Crystal, Functional, Unrelaxed work of separation [J/m²]
1L-SnO/1T-TaSe₂, ML-r²SCAN+rVV10, 0.24
monolayer ZrS2 on Sn(100), ML-r²SCAN+rVV10, 0.47
monolayer PdS2 on Au(111), ML-r²SCAN+rVV10, 0.69
1L-BiOCl/TaC (100), ML-r²SCAN+rVV10, 0.48
1L-PtSe₂/Pd (111), ML-r²SCAN+rVV10, 1.69
monolayer Bi2Se3 on Ir(111), ML-r²SCAN+rVV10, 1.30
1L-PdSe₂/Ta₂Se, ML-r²SCAN+rVV10, 0.37
1L-InSe/V (110), ML-r²SCAN+rVV10, 4.69
1L-SnS₂/Fe (110), ML-r²SCAN+rVV10, 5.84
1L-PbI₂/Ru (101̄1), ML-r²SCAN+rVV10, 1.14
monolayer WSSe (Se side down) on Ag(110), ML-r²SCAN+rVV10, 0.67
1L-GeSe/Pt (111), ML-r²SCAN+rVV10, 2.17
1L-ZrS₂/NbSe₂, ML-r²SCAN+rVV10, 0.25
1L-MoSSe (S side down)/Ti (0001), ML-r²SCAN+rVV10, 3.07
1L-α-In₂Se₃ (octahedral In down)/W (110), ML-r²SCAN+rVV10, 5.17
1L-HfS₂/As (011̄2), ML-r²SCAN+rVV10, 0.34
1L-PdSe₂/Zn (0001), ML-r²SCAN+rVV10, 0.54
1L-SnS₂/1T-TaS₂, ML-r²SCAN+rVV10, 0.23
1L-ZrS₃/AuIn₂ (111), ML-r²SCAN+rVV10, 0.45
1L-WSSe (S side down)/Rh (111), ML-r²SCAN+rVV10, 1.43
1L-ZrSe₂/Sb (011̄2), ML-r²SCAN+rVV10, 0.36
1L-MoS₂/Cu₃Au (111), ML-r²SCAN+rVV10, 0.84
monolayer PtTe2 on NbC(100), ML-r²SCAN+rVV10, 0.88
1L-SnSe₂/TiTe₂, ML-r²SCAN+rVV10, 0.25
1L-WSe₂/Sc (0001), ML-r²SCAN+rVV10, 1.82
monolayer MoSi2N4 on ZrSiS, ML-r²SCAN+rVV10, 0.32
1L-BiOBr/1T-TaS₂, ML-r²SCAN+rVV10, 0.24
monolayer PbI2 on TiN(110), ML-r²SCAN+rVV10, 1.61
1L-SnSe₂/ZrSiS, ML-r²SCAN+rVV10, 0.26
monolayer α-In2Se3 (octahedral In down) on NbC(100), ML-r²SCAN+rVV10, 0.87
1L-WSSe (Se side down)/Os (0001), ML-r²SCAN+rVV10, 1.15
1L-WSi₂N₄/HfN (100), ML-r²SCAN+rVV10, 0.70